Surrogate-model predictions

At the surrogate HSE06 level, an extra C atom between lattice sites in the first coordination shell of a single H interstitial in monoclinic HfO2 (remark: shallow levels aren't counted) shows a +5/+3 level relative to the VBM of 2.35 eV.

According to ML-predicted HSE06, Re replacing an Al atom paired with a missing O atom in alpha-Al2O3 [R-3c] (remark: shallow levels aren't counted) has a (-1/-2) level measured from the valence band maximum of 6.84 eV.

According to estimated HSE06, a complex of an extra, interstitial F atom and a Li interstitial in 4H-SiC [P63mc] (remark: shallow levels aren't counted) has an energy of the +2/0 transition above the valence band top of 0.56 eV.

At the estimated HSE06 level, interstitial Cl next to a single Ga interstitial in wurtzite GaN [P63mc] (remark: shallow levels aren't counted) shows a location of ε(+1/0) above the valence band edge of 2.5 eV.

At the ML-HSE06 level, an empty N lattice site and Mn occupying one Al site side by side in wurtzite AlN (remark: shallow levels aren't counted) shows a transition level above valence band (0/-1) of 4.34 eV.

According to estimated HSE06, a nearest-neighbor pair of a scandium atom occupying a boron site and magnesium at a boron site in cubic BN (remark: shallow levels aren't counted) has a ε(0/-1) referenced to the valence band edge of 1.15 eV.

According to surrogate HSE06, the 1NN complex of a single P atom replacing O with a vacancy on the O sublattice in baddeleyite (ZrO2) (remark: shallow levels aren't counted) has an energy of the +7/+5 transition above the valence band top of 1.78 eV.

At the ML-estimated HSE06 level, the first-neighbour pair formed by the Te-on-O substitution and Sc substituting for Ti in tetragonal SrTiO3 (remark: shallow levels aren't counted) shows a transition level above valence band (+1/-1) of 1.57 eV.

According to ML-predicted HSE06, a Ca atom occupying a Ga site paired with substitutional W on the Ga sublattice in zinc-blende GaAs (remark: shallow levels aren't counted) has a (0/-1) level measured from the valence band maximum of 1.27 eV.

At the estimated HSE06 level, the first-neighbour pair formed by Ga substituting for O and one Ga atom in place of a host Si atom in alpha-quartz SiO2 [P3221] (remark: shallow levels aren't counted) shows a 0/-1 level relative to the VBM of 5.31 eV.

At the surrogate HSE06 level, a single Zn atom replacing O as a nearest neighbour of one Ge atom in place of a host Zn atom in wurtzite ZnO (remark: shallow levels aren't counted) shows a thermodynamic charge transition level (+6/+4) from the valence band of 0.3 eV.

At the estimated HSE06 level, the nearest-neighbour configuration of a single N interstitial and an extra Co atom between lattice sites in 2H-WSe2 [P63/mmc] (remark: shallow levels aren't counted) shows a thermodynamic charge transition level (+1/0) from the valence band of 0.38 eV.

At the estimated HSE06 level, Be replacing a Si atom next to Cu substituting for Si in c-Si (remark: shallow levels aren't counted) shows a ε(0/-1) referenced to the valence band edge of 0.19 eV.

At the ML-estimated HSE06 level, K replacing a Ga atom paired with Si substituting for O in beta-Ga2O3 [C2/m] (remark: shallow levels aren't counted) shows a ε(+3/+2) − E_V of 1.73 eV.

According to ML-HSE06, Re at a Zn site next to a Li atom at an interstitial site in InGaZnO4 [P2/m] (an ordered alloy) (remark: shallow levels aren't counted) has a +4/+3 charge-state transition energy above the VBM of 1.33 eV.

At the ML-predicted HSE06 level, Lu in place of one Ge atom paired with substitutional Sn on the Ge sublattice in α-quartz GeO2 (remark: shallow levels aren't counted) shows an energy of the +2/+1 transition above the valence band top of 0.4 eV.

At the ML-estimated HSE06 level, the nearest-neighbour configuration of the Ag_Cd substitutional defect and substitutional Fe on the Cd site in zinc-blende CdTe (remark: shallow levels aren't counted) shows a transition level above valence band (+1/0) of 0.07 eV.

According to ML-estimated HSE06, Hf on Mg's site next to a vacancy of O in rock-salt MgO (remark: shallow levels aren't counted) has a transition level above valence band (+1/0) of 5.51 eV.

At the ML-estimated HSE06 level, indium replacing an yttrium atom paired with titanium in place of one yttrium atom in bixbyite Y2O3 (remark: shallow levels aren't counted) shows a thermodynamic -2/-3 level above the valence band of 5.65 eV.

According to estimated HSE06, the Re-on-Si substitution adjacent to W on the Hf sublattice in hafnon (HfSiO4) (remark: shallow levels aren't counted) has a transition level above valence band (-2/-3) of 6.23 eV.

According to ML-predicted HSE06, the Ge_La-Na_La complex in hexagonal La2O3 [P-3m1] (remark: shallow levels aren't counted) has a transition level above valence band (-3/-5) of 4.76 eV.

At the surrogate DFT-HSE06 level, a complex of substitutional Al and an interstitial vanadium atom in germanium (Ge) (remark: shallow levels aren't counted) shows a transition level above valence band (+1/0) of 0.53 eV.

At the ML-HSE06 level, one As atom in place of a host In atom and the S-on-O substitution on neighbouring sites in bixbyite In2O3 (remark: shallow levels aren't counted) shows a thermodynamic charge transition level (+8/+6) from the valence band of 0.29 eV.

According to estimated HSE06, a vanadium interstitial defect complexed with Hf replacing Sc in cubic Sc2O3 (remark: shallow levels aren't counted) has an ε(4+/3+) − E_v of 2.13 eV.